These calculated values have been blurred a little, so none is exact.

Applied to S_C–O_C in 4H-SiC, approximate DFT-r2SCAN gives the transition level above valence band (+2/+1) as 2.01 eV.
Approximate DFT-r2SCAN predicts the transition level above valence band (0/-2) for Mg on Al's site next to interstitial H in rhombohedral LaAlO3 (R-3c) to be 3.71 eV.
[approximate DFT-r2SCAN] The transition level above valence band (+4/+3) for the point defect N_O in rock-salt MgO (remark: N_O(+4) may not be converged) is -0.7 eV.
According to approximate DFT-r2SCAN, the transition level above valence band (+1/0) for Sc_Hf–Mg_Hf in monoclinic HfO2 (P2_1/c, monoclinic) (remark: the host may rearrange around Mg_Hf–Sc_Hf(+1)) equals about -0.33 eV.
This section concerns Cu_i–Si_Hf in monoclinic HfO2 (P2_1/c, monoclinic), whose transition level above valence band (+1/0) in approximate DFT-r2SCAN is about 3.24 eV.
For reference, the approximate DFT-r2SCAN transition level above valence band (0/-2) for In_Hf–In_Hf in baddeleyite-type HfO2 is 0.24 eV.
At the approximate DFT-HSE06 level, the transition level above valence band (+1/0) for the point defect Li_Ga in hexagonal GaN is about 0.26 eV.
In this work, the transition level above valence band (-4/-5) for Ta_Hf–Sc_Hf in ferroelectric orthorhombic HfO2 (remark: some electrons of Sc_Hf–Ta_Hf(-4) may be the host's own; some electrons of Sc_Hf–Ta_Hf(-5) may be the host's own; Sc_Hf–Ta_Hf(-5) may not be converged) at the approximate DFT-HSE06 level is about 5.83 eV.
Estimated transition level above valence band (+1/0) for F_i–F_O in InGaZnO4 (P2/m, monoclinic, ordered arrangement of the alloy atoms) (approximate DFT-HSE06): 0.56 eV.
Here the transition level above valence band (+2/0) for Va_O–Mg_Hf in HfO2 (Pca2_1, orthorhombic) (remark: the host may rearrange around Mg_Hf–v_O(+2)) is given by approximate DFT-r2SCAN as about 0.30 eV.
With approximate DFT-HSE06, the transition level above valence band (+2/0) for H_i–Cl_O in α-Al2O3 (R-3c, rhombohedral) is about 5.05 eV.
With approximate PBE0, the transition level above valence band (0/-1) for O_N–C_N in β-Si3N4 (P6_3/m, hexagonal) (remark: C_N–O_N(-1) has rearranged away from the named sites; the host may rearrange around C_N–O_N(-1)) is about 4.9 eV.
Density functional theory with approximate DFT-r2SCAN puts the transition level above valence band (0/-2) for Y_Hf–C_O in monoclinic HfO2 at about 2.25 eV.
For S_O–Na_Zn in zincite (ZnO), the transition level above valence band (+1/-1) expected from approximate DFT-r2SCAN is -0.35 eV.
For O on C's site next to a vacancy of Si in 3C-SiC (F-43m), the approximate DFT-r2SCAN transition level above valence band (0/-1) is about 1.7 eV.
